According to ML-r²SCAN, the interchange of one Pd atom and one La atom in La3Pd4P4 (Immm) (charge: 0) has an energy to exchange two nearby atoms of 3.8 eV.

At the ML-r²SCAN+U level, Ba2Na2Cr4CoF21 (P21/c) shows a bulk modulus of 49 GPa.

According to ML-r²SCAN+U+rVV10, the (01-1) surface of Zn2Cr2FePbF15 (P-1) has an ionization potential of 7.0 eV.

According to ML-r²SCAN, a-TaHfOxNy (Ta:Hf = 53:47, O:N = 84:16) (remark: a learned potential made the glass) has a static dielectric constant of 21.

At the ML-DD-RSH-CAM with spin-orbit coupling level, NaSbS(S2) (C2/m) shows an estimated band gap of 2.3 eV.

According to ML-HSE06 + SOC, the Al0.375In0.625P–AlSb0.0625As0.9375 heterointerface on a (001) InP substrate (remark: this method failed a lab check) has an electron barrier from the first layer into the second of -0.1 eV.

At the ML-HSE06 + SOC level, the Ge–Ge0.1875Si0.8125 heterointerface on a (001) In0.375Al0.625As substrate (remark: this method failed a lab check) shows an electron barrier from the first layer into the second of -0.4 eV.

According to ML-r²SCAN on a learned potential's paths, aluminum interstitial migration in AlGa3N4 (P-43m) (ion charge: 3, path: the easiest) has a migration barrier of 2.0 eV.